Predictions of a model fitted to DFT for known or invented materials.

Formula, Symmetry, Functional, Elastic modulus (E) [GPa]
Li8Zr2Cu6Rh3O16, P-1, ML-r2SCAN+U, 120
Li2CuGa2, R-3m, ML-DFT-r2SCAN, 106
La5Ni2Si3, Cm, ML-DFT-r2SCAN, 64
Bi2Sb, C2/m, ML-r2SCAN+rVV10, 50
TlCuTiO3, P-42m, ML-r2SCAN+rVV10, 57
Hf3IrAl3Si2, P-62m, ML-DFT-r2SCAN, 182
LiYSb2, P4/nmm, ML-DFT-r2SCAN, 77
NaAl7Ge, P4/nmm, ML-r2SCAN+rVV10, 69
Ca2AgIr3Ga4, P-4m2, ML-DFT-r2SCAN, 80
CsNaFe2Ir2O8, P21, ML-r2SCAN+U+rVV10, 63
SrLaNi4Pt6, P6/mmm, ML-DFT-r2SCAN, 197
Cs2NaAlO3, Cmme, ML-DFT-r2SCAN, 55
Ti8Re4Os4C4N5, P-6m2, ML-DFT-PBEsol, 513
KNiTiSe3, P1, ML-DFT-r2SCAN, 47
In6Mg5Ir, Cmmm, ML-DFT-r2SCAN, 51
Tl3N5O14, P31m, ML-r2SCAN+U+rVV10, 21
Mg2Zr, C2/m, ML-r2SCAN+rVV10, 79
Ni4SiN, Pnma, ML-DFT-r2SCAN, 184
ScHf2Zr, R3m, ML-DFT-r2SCAN, 127
InHf3O6, P-31m, ML-DFT-r2SCAN, 67
Hf4CoPt5Sn4, P-42m, ML-DFT-PBEsol, 162
Hf5Sb6, P-31c, ML-DFT-r2SCAN, 120
Br7BeSi, Cm, ML-DFT-r2SCAN, 10
As2Se2S, R3m, ML-r2SCAN+rVV10, 62